Cd<sub>5</sub>OS<sub>4</sub> (P2<sub>1</sub>, No. 4), native O interstitial
functional: ML-r2SCAN with HSE06 band edges
remark: further charges may be stable
ε(0/-) − E<sub>v</sub>: 1.69 eV

ZnAl2Te4 (I-4), Si on Al's site
functional: ML-DD-RSH-CAM
remark: further charges may be stable
ε(0/-) − E<sub>v</sub>: 1.98 eV

Al<sub>7</sub>Sb<sub>4</sub>As<sub>3</sub> (I-42d, No. 122), native Sb interstitial
functional: ML-r2SCAN+rVV10 with HSE06 band edges
remark: further charges may be stable
ε(0/-) − E<sub>v</sub>: 1.00 eV

Y<sub>2</sub>MgTe<sub>4</sub> (P-4n2, No. 118), Li on the Mg site
functional: ML-DD-RSH-CAM
remark: further charges may be stable
ε(0/-) − E<sub>v</sub>: 0.04 eV

La<sub>2</sub>Y<sub>3</sub>Sc<sub>5</sub>O<sub>15</sub> (R3, No. 146), Mg on the Y site
functional: ML-r2SCAN with HSE06 band edges
remark: further charges may be stable
ε(0/-) − E<sub>v</sub>: 0.92 eV

Ba3Sb2S7 (C2/c), N on S's site
functional: ML-r2SCAN+rVV10 with HSE06 band edges
remark: further charges may be stable
ε(0/-) − E<sub>v</sub>: 1.76 eV

double perovskite strontium yttrium tantalate, Cr on the Ta site
functional: ML-HSE06 hybrid DFT
remark: further charges may be stable
ε(0/-) − E<sub>v</sub>: 1.43 eV

TiSnO<sub>4</sub> (I4<sub>1</sub>md, No. 109), As on the O site
functional: ML-HSE06 hybrid DFT
remark: further charges may be stable
ε(0/-) − E<sub>v</sub>: 2.61 eV

BaGe<sub>4</sub>O<sub>9</sub> (barium tetragermanate) (P321, No. 150), P on the Ge site
functional: ML-HSE06 hybrid DFT
remark: further charges may be stable
ε(0/-) − E<sub>v</sub>: 4.77 eV

Ag3AsP2SO2 (C2), P vacancy
functional: ML-r2SCAN with HSE06 band edges
remark: further charges may be stable
ε(0/-) − E<sub>v</sub>: 0.67 eV

MgCd3Te4 (P-43m), Cr on Mg's site
functional: ML-r2SCAN+rVV10 with HSE06 band edges
remark: further charges may be stable
ε(0/-) − E<sub>v</sub>: 1.53 eV

Sr<sub>3</sub>Al<sub>3</sub>Si<sub>2</sub>SbO<sub>14</sub> (P321, No. 150), Sn on the Sb site
functional: ML-HSE06 hybrid DFT
remark: further charges may be stable
ε(0/-) − E<sub>v</sub>: 1.14 eV

CdZnS<sub>2</sub> (P-4m2, No. 115), Ni on the Zn site
functional: ML-HSE06 hybrid DFT
remark: further charges may be stable
ε(0/-) − E<sub>v</sub>: 2.22 eV

FeAs4 (C2221), O on As's site
functional: ML-r2SCAN with HSE06 band edges
remark: further charges may be stable
ε(0/-) − E<sub>v</sub>: 1.01 eV

ZnSe (zinc(II) selenide) (P6<sub>3</sub>mc, No. 186), Rh on the Zn site
functional: ML-r2SCAN with HSE06 band edges
remark: further charges may be stable
ε(0/-) − E<sub>v</sub>: 1.78 eV

α-lithia, Si interstitial defect
functional: ML-DD-RSH-CAM
remark: further charges may be stable
ε(0/-) − E<sub>v</sub>: 7.33 eV

rubidium strontium uranium telluride Rb₃Sr₂UTe₆ (C2/m, no. 12), Te-on-Rb antisite defect
functional: ML-r2SCAN with HSE06 band edges
remark: further charges may be stable
ε(0/-) − E<sub>v</sub>: 1.05 eV

Cu<sub>2</sub>CdGeS<sub>4</sub> (copper cadmium germanium sulfide) (Pmn2<sub>1</sub>, No. 31), As on the S site
functional: ML-r2SCAN with HSE06 band edges
remark: further charges may be stable
ε(0/-) − E<sub>v</sub>: 0.71 eV

Mg2CdBe2Te5 (C2), Mg vacancy
functional: ML-HSE06 hybrid DFT
remark: further charges may be stable
ε(0/-) − E<sub>v</sub>: 0.67 eV

InP (P63mc), C on P's site
functional: ML-r2SCAN+rVV10 with HSE06 band edges
remark: further charges may be stable
ε(0/-) − E<sub>v</sub>: 0.04 eV

Mg<sub>3</sub>WN<sub>4</sub> (Pmn2<sub>1</sub>, No. 31), Ta on the W site
functional: ML-HSE06 hybrid DFT
remark: further charges may be stable
ε(0/-) − E<sub>v</sub>: 0.74 eV

CsVSe<sub>2</sub> (P-1, No. 2), Cs on the Se site
functional: ML-r2SCAN with HSE06 band edges
remark: further charges may be stable
ε(0/-) − E<sub>v</sub>: 1.48 eV

Be<sub>2</sub>GeSiP<sub>4</sub> (I-4, No. 82), C on the P site
functional: ML-r2SCAN with HSE06 band edges
remark: further charges may be stable
ε(0/-) − E<sub>v</sub>: 0.06 eV

Ca<sub>2</sub>Bi<sub>4</sub>Sb<sub>4</sub>TeO<sub>20</sub> (C2/c, No. 15), Sb vacancy
functional: ML-r2SCAN with HSE06 band edges
remark: further charges may be stable
ε(0/-) − E<sub>v</sub>: 0.86 eV

Tl<sub>3</sub>YS<sub>3</sub> (P2<sub>1</sub>/m, No. 11), Y on the Tl site
functional: ML-r2SCAN+rVV10 with HSE06 band edges
remark: further charges may be stable
ε(0/-) − E<sub>v</sub>: 1.66 eV

BeGeN<sub>2</sub> (Pna2<sub>1</sub>, No. 33), Li on the Be site
functional: ML-DD-RSH-CAM
remark: further charges may be stable
ε(0/-) − E<sub>v</sub>: 1.04 eV

SrPbSn<sub>2</sub>Cl<sub>8</sub> (P-1, No. 2), Sr vacancy
functional: ML-r2SCAN+rVV10 with HSE06 band edges
remark: further charges may be stable
ε(0/-) − E<sub>v</sub>: 0.86 eV

ScAl<sub>3</sub>N<sub>4</sub> (Cm, No. 8), Sc on the Al site
functional: ML-r2SCAN with HSE06 band edges
remark: further charges may be stable
ε(0/-) − E<sub>v</sub>: 5.04 eV

MgY<sub>2</sub>Si<sub>3</sub>O<sub>10</sub> (P-1, No. 2), O vacancy
functional: ML-HSE06 hybrid DFT
remark: further charges may be stable
ε(0/-) − E<sub>v</sub>: 6.61 eV

tetragonal garnet calcium metagermanate, Sb on the Ge site
functional: ML-HSE06 hybrid DFT
remark: further charges may be stable
ε(0/-) − E<sub>v</sub>: 3.91 eV

Bi<sub>2</sub>Te<sub>2</sub>S (R-3m, No. 166), As on the S site
functional: ML-HSE06 hybrid DFT
remark: further charges may be stable
ε(0/-) − E<sub>v</sub>: 0.02 eV

BaSr3Sn2 (Pmc21), Sr vacancy
functional: ML-HSE06 hybrid DFT
remark: further charges may be stable
ε(0/-) − E<sub>v</sub>: 0.00 eV